These calculated values have been blurred a little, so none is exact.

For S in place of Ge or Si at the interface of Si0.5Ge0.5 on Ge(001) (0.78×10¹⁴ per cm²) (remark: the alloy is an ordered stand-in), the approximate r2SCAN meta-GGA energy of segregation to the interface from within Si0.5Ge0.5 is 0.04 eV.
Based on approximate r2SCAN meta-GGA, the segregation energy relative to bulk silicon for the Si0.75Ge0.25/Si(110) heterojunction with F incorporated interstitially at the interface (impurity sheet density 0.6×10¹⁴ cm⁻²) (remark: the alloy is an ordered stand-in) is estimated at -0.14 eV.
Within approximate r2SCAN meta-GGA, the energy of segregation to the interface from within GaAs for selenium substituted for arsenic at the interface of AlAs grown on GaAs(001) (impurity sheet density 0.78×10¹⁴ cm⁻²) comes to about -0.01 eV.
The approximate r2SCAN meta-GGA functional places the energy of segregation to the interface from within InP for boron substituted for gallium or indium at the interface between In0.5Ga0.5As and the InP(001) substrate (impurity sheet density 0.72×10¹⁴ cm⁻²) at about -0.1 eV.
With exchange and correlation described by approximate HSE06 hybrid DFT, the segregation energy relative to bulk silicon for the Si0.5Ge0.5/Si(111) heterojunction with O incorporated interstitially at the interface (impurity sheet density 1.95×10¹⁴ cm⁻²) (remark: the alloy is an ordered stand-in) is -0.23 eV.
Note that the approximate HSE06 hybrid DFT energy of segregation to the interface from within In0.25Ga0.75N for carbon substituted for nitrogen at the interface of In0.25Ga0.75N grown on GaN(0001) (impurity sheet density 2.85×10¹⁴ cm⁻²) is about -0.11 eV.
Going by approximate r2SCAN meta-GGA, the segregation energy relative to bulk germanium for P in place of Ge at the interface of GaAs on Ge(001) (1.55×10¹⁴ per cm²) should be -0.19 eV.
